At the ML-HSE06+SOC level, Al0.1875Ga0.8125N/In0.3125Al0.6875N, pseudomorphic on In0.125Ga0.875N(0001) (remark: this method failed a lab check) shows a VBO (Al0.1875Ga0.8125N − In0.3125Al0.6875N) of 0.01 eV.